Estimated by a model fitted to DFT

{"compound": "La2O3", "space_group": "P-3m1", "system": "Nb migration by the interstitial mechanism, hexagonal, charge +1", "method": "ML-predicted r2SCAN meta-GGA", "migration barrier [eV]": 1.47}